# Learned estimates of DFT results for materials that may not exist

| Compound | Symmetry | System | Method | Remark | Result |
|---|---|---|---|---|---|
| Mo(110)/MgAl2O4(001) (spinel structure) interface | - | - | ML-r²SCAN+rVV10 | this method failed a lab check | ideal work of separation 1.01 J/m2 |
| Lu3ScO6 | R-3 | Ti_Sc center | ML-hybrid DFT (HSE06) | further charges may be stable | acceptor level (0/−1) above E_v 5.35 eV |
| ScTa/HfSiO4 stack | - | - | ML-DFT (r2SCAN) | a learned potential made the glass; this method failed a lab check | WF_eff 3.76 eV |
| Ru2P/CdSe(0001) stack | - | - | ML-r²SCAN with HSE06 band edges | this method failed a lab check | electron Schottky barrier -0.13 eV |
| LiF(100)/Bi2O2S(110) heterostructure | - | - | ML-r²SCAN+rVV10 with HSE06 band edges | - | VBM of LiF relative to Bi2O2S -4.38 eV |
| CaMnFePtO6 | P2_1/c | - | ML-r²SCAN+U, with HSE06's ε∞ | - | low-frequency dielectric constant 17.9 |
| C7H10Al3FNO12P3 | P-1 | - | ML-r²SCAN+rVV10 | - | effective mass of electrons 15.4 m_e |
| In0.625Al0.1875Ga0.1875As–Ga0.375In0.625P heterointerface grown on GaAs(001) | - | - | ML-HSE06 with spin–orbit coupling | this method failed a lab check | CBM of In0.625Ga0.375P relative to In0.625Al0.1875Ga0.1875As 0.30 eV |
| TlEuMo2O8 | P4/nnc | - | ML-DFT (r2SCAN) | - | hole effective mass m_p* 4.5 m_e |
| BaSr2MnPHF4 (104) surface | P4/nmm | - | ML-DFT (r2SCAN) | - | E_vac − E_VBM 2.86 eV |
| Ba2La4MgCdO10 | C2 | - | ML-DFT (r2SCAN) | - | effective mass of electrons 1.06 m_e |
| amorphous SiO2/HfO2 gate stack with 75% Zr–25% Sc oxide dipole layer | - | - | ML-DFT (r2SCAN) | a learned potential made the glass; this method failed a lab check; the HfO2 is largely crystalline | V_t shift -0.087 V |